Sr<sub>4</sub>Mg<sub>3</sub>F<sub>14</sub> (Imm2, no. 44) by ML-DFT (r2SCAN) -> hole effective mass 13 m0
a-GeSiTeSe (atomic ratio Ge:Si:Te:Se = 54:9:25:12) by an ML model of a learned potential -> density 4.8 g/cm³
P63/mmc Ti(0001) on P-1 HfZrO4(001) [baddeleyite (001)] by ML-r²SCAN+rVV10 with HSE06 band edges (remark: this method failed a lab check) -> Schottky barrier to the conduction band 0.8 eV
Ta (P6<sub>3</sub>/mmc, no. 194), dilute Rh solute by ML-DFT (r2SCAN) -> E<sub>sol</sub> relative to the pure solute element -1.2 eV
CaSeO3 (P21/m) by ML-r²SCAN+U -> K<sub>0</sub> 64 GPa
Lu<sub>2</sub>IrO<sub>6</sub> (I4<sub>1</sub>/a, no. 88) by ML-hybrid DFT (HSE06) -> predicted VBM–CBM gap 1.6 eV
Ba(LuF<sub>4</sub>)F (C2/c, no. 15), (110) surface plane by an ML model of the study of adsorption in HSE06 (starting from r²SCAN's structures) -> energy of adsorption of CO from the Heyd–Scuseria–Ernzerhof (HSE06) functional -0.1 eV
Ti<sub>2</sub>AgSn (P4<sub>2</sub>/mmc, no. 131), (103) surface plane by ML-DFT (r2SCAN) -> electron work function 4.1 eV